# Approximate values from a learned model for real and hypothetical materials

With ML-DFT (r2SCAN), we obtain for Sn₄GeC₂S (space group P-6m2, #187) a product of resistivity and mean free path of 27.2 ×10⁻¹⁶ Ω m². With ML-DFT (r2SCAN), we obtain for NdPdSb (space group P63mc) a longitudinal sound velocity of 4.05 km s⁻¹. Calculations on Sc₂Pd₅Cu (space group Pbam, #55) with ML-DFT (r2SCAN) yield an ε_2^inter(5 eV) of 7.60. Calculations on Y₃Zr₃RhTe₂ (space group P-62m, #189) with ML-DFT (r2SCAN) yield a stiffness matrix element C11 of 142 GPa. With ML-r²SCAN+rVV10, we obtain for Ca(NH3)(H5BN)2 (space group P21/c) an estimated slope of the minimum direct gap vs. ln(V/V_0) of -0.64 eV. With ML-DFT (r2SCAN), we obtain for Pt3Sn2 (space group Cmcm) a density ρ of 14.7 g/cm3. Calculations on scandium-site samarium in Fr₂ScF₅ (space group P4/mmm, #123) (under the most favorable growth conditions for the defect) with ML-r²SCAN with HSE06 band edges (remark: further charges may be stable) yield a defect formation energy at the valence band maximum (q = +1) of -1.16 eV. Calculations on Ba₂MgLiO₆ (space group Fm-3m, #225) with ML-r²SCAN+U yield an absorption cross section per unit volume of a small sphere in water from 700 to 1350 nm of 22.3 μm²/μm³.